Machine-learning estimates, not calculations

surrogate r²SCAN+rVV10 run on Cr3C (011)/Sn (110) finished: work of separation = 2.92 J/m²
surrogate r²SCAN+rVV10 run on P4/nmm CaHCl(001) on Cmcm Sr2Ta2O7(010) finished: work of separation = 0.5 J/m²
surrogate r²SCAN+rVV10 run on Ag (111)/WB2 (10-12) finished: work of separation = 2.26 J/m²
surrogate r²SCAN+rVV10 run on rock salt-type TaN (001)/Al (001) interface (remark: this method has passed no lab check, and failed one on pairs that react) finished: work of separation = 2.13 J/m²
surrogate r²SCAN+rVV10 run on P63/mmc Cd(0001) on Pm-3m TbZn(111) finished: work of separation = 1.9 J/m²
surrogate r²SCAN+rVV10 run on K2SnCl6 (110)/CsAu (110) finished: work of separation = 0.27 J/m²
surrogate r²SCAN+rVV10 run on Rh(111) on N-ended Ta2N(0001) (ε-Fe2N structure) (remark: this method has passed no lab check, and failed one on pairs that react) finished: work of separation = 2.85 J/m²
surrogate r²SCAN+rVV10 run on CoSi2 (111)/Be (0001) finished: work of separation = 3.03 J/m²
surrogate r²SCAN+rVV10 run on V5Si3 (110)/RuTe2 (100) (remark: this method failed a lab check: work of separation) finished: work of separation = 2.43 J/m²
surrogate r²SCAN+rVV10 run on Mo (100)/AlSb (110) (remark: this method failed a lab check: work of separation) finished: work of separation = 3.01 J/m²
surrogate r²SCAN+rVV10 run on LiF (100)/AlInN2 (100) [wurtzite (11-20)] finished: work of separation = 0.73 J/m²
surrogate r²SCAN+rVV10 run on MgI2 (0001)/KNdS2 (0001) finished: work of separation = 0.19 J/m²
surrogate r²SCAN+rVV10 run on ScTe (10-10)/Nb2AlC (0001) finished: work of separation = 1.59 J/m²
surrogate r²SCAN+rVV10 run on Sn (100)/CuAl2 (110) finished: work of separation = 1.39 J/m²
surrogate r²SCAN+rVV10 run on LaMg2 (110)/Rh (110) finished: work of separation = 4.15 J/m²
surrogate r²SCAN+rVV10 run on Co2Si (101)/VTc (111) finished: work of separation = 5.01 J/m²